We used a machine-learned model to estimate what the named method would give for every value below; these are not calculations or measurements. Some random noise has been added.

Within the surrogate r2SCAN meta-GGA approximation, the work of separation for a film of Pd (001) on tetragonal zirconia-type ZrO₂ (101) with 9.9 atoms of Cl per square nanometre at the interface (remark: not checked against measurements) takes the value 0.0 J/m2.
The surrogate HSE06 hybrid DFT number for the pair binding energy (neutral defects, energy cost of separating the pair) of a Nb-on-Al substitution neighboring a Ta-on-La substitution in rhombohedral AlLaO3 is 0.64 eV.
With surrogate r²SCAN+rVV10, the separation energy per unit area (after relaxation, impurity kept on the side that minimizes the energy) for the Pb (111)/B-terminated VB₂ (0001) interface with 1.4e15 N atoms per square centimetre (remark: this method has passed no lab check, and failed one on pairs that react) is 0.4 J/m2.
We consider the interface between La (111) and HfC (001) containing B impurities at 8.2e14 cm⁻² (remark: not checked against measurements), for which the surrogate r2SCAN meta-GGA relaxed work of separation (cost per unit area of detaching the film, with the impurity on the more favourable face) is 2.5 J/m2.
The surrogate HSE06 hybrid DFT prediction for the binding energy (positive if they attract) (between neutral defects) of Mn substituting for Ge adjacent to Nb substituting for Ge in zinc-blende SiGe (ordered alloy) is about 1.6 eV.
In this work, the minimum segregation energy (interface minus semiconductor interior, at the most favourable site) for the Zn_Si substitutional defect at an interface site in the PdCu₃/SiGe (110) stack (remark: an idealized interface) at the surrogate r2SCAN meta-GGA level is -1.3 eV.
Surrogate HSE06 hybrid DFT | Fe occupying one Mo site in the first coordination shell of H occupying one Se site in MoSe₂ monolayer | neutral binding energy (referenced to the two isolated neutral defects, positive if pairing is favoured) | about 1.45 eV
Applied to a film of Bi (0001) on Ta-terminated TaB₂ (0001) with Cl at a dose of 6.5e14 cm^-2 at the interface (remark: not checked against measurements), surrogate r2SCAN meta-GGA gives the relaxed interfacial work of separation as about 0.1 J/m2.
Method: surrogate HSE06 hybrid DFT; property: vacancy-dopant cluster binding energy (amount by which the neutral cluster lies below all its isolated neutral parts); structure: a cluster of one B and three In substituted next to a vacancy in diamond-cubic Ge (Fd-3m); value: 3.1 eV.
Within surrogate r2SCAN meta-GGA, the segregation energy per atom (most stable interface position minus a position inside the semiconductor) for a single B atom replacing Si where HfZn₂ meets Si (110) (remark: an idealized interface) comes to -0.7 eV.
According to surrogate r2SCAN meta-GGA, the solute segregation energy (energy with the dopant at its preferred interface site less that with it in the semiconductor) for a single Pt interstitial where V₃Ir meets Ge (100) (remark: an idealized interface) equals -2.8 eV.
In the case of Al-terminated Ti₂AlN (0001) coated with Cu₃Au (111), with 0.12 ML of Cl at the boundary (remark: not checked against measurements), the relaxed work of separation (impurity left on the energetically preferred surface) from surrogate r2SCAN meta-GGA is 1.3 J/m2.
Q: What is the surrogate HSE06 hybrid DFT binding energy Eb for neutral pair from neutral constituents (> 0 is attractive) for a nearest-neighbor H_O–C_Be pair in wurtzite BeO? A: about 3.0 eV.
For As occupying one Ge site placed at the Pt₂Ga₃-on-Ge (100) interface (remark: an idealized interface), the surrogate r2SCAN meta-GGA energy of segregation (dopant at the optimal interface site minus dopant in the semiconductor) is -1.1 eV.
Modelling Ir (111) bonded to RuB₂ (110) with 0.64 ML of F in between (remark: this method has passed no lab check, and failed one on pairs that react) with surrogate r²SCAN+rVV10, one finds that the interfacial work of separation (both surfaces relaxed, impurity retained by the one that binds it more strongly) is 0.62 J/m2.
The interfacial work of separation (both surfaces relaxed, impurity retained by the one that binds it more strongly) for the RuAl (110)/NiGe (011) interface with an amount of H equivalent to 0.86 ML (remark: this method has passed no lab check, and failed one on pairs that react), according to surrogate r²SCAN+rVV10, is 1.79 J/m2.
